% MgSc3F11: ML-estimated Debye temperature = 480 K

% CeTaCoSi3O12: ML-estimated relative permittivity = 12